formula	space group	functional	birefringence at 589 nm
Cs2KBr3	C2/c	ML-r²SCAN+rVV10 shifted to the HSE06 gap	0.003
Cs8SmY3Bi4S16	P2/m	ML-r²SCAN+rVV10 shifted to the HSE06 gap	0.18
Sr3Ce2ZrN6	C2/m	ML-r²SCAN shifted to the HSE06 gap	0.5
FeTi6Br12	R-3	ML-r²SCAN+rVV10 shifted to the HSE06 gap	0.13
C16H10N2OS	P-1	ML-r²SCAN+rVV10 shifted to the HSE06 gap	0.8
K2UI4V2	P-1	ML-r²SCAN+U shifted to the HSE06 gap	0.6
SrBaCuO3	C2/m	ML-r²SCAN shifted to the HSE06 gap	0.8
CuTiSiO5	C2/c	ML-r²SCAN shifted to the HSE06 gap	0.18
Si2CuMgMo2F14	P3	ML-r²SCAN+U shifted to the HSE06 gap	0.03
Al2Sn3O9	I4/m	ML-r²SCAN shifted to the HSE06 gap	0.04
Bi5O7(NO3)	P21/c	ML-r²SCAN shifted to the HSE06 gap	0.06
RbBaPaSe4	I4mm	ML-r²SCAN+rVV10 shifted to the HSE06 gap	0.14
K2Mn2(P2O7)F2	Pbcn	ML-r²SCAN+U shifted to the HSE06 gap	0.010
Ba3InN3	P63/m	ML-r²SCAN shifted to the HSE06 gap	0.7
BiIrBr6	C2	ML-r²SCAN+U+rVV10 shifted to the HSE06 gap	0.13
C15H13FN4S2	P-1	ML-r²SCAN+rVV10 shifted to the HSE06 gap	0.5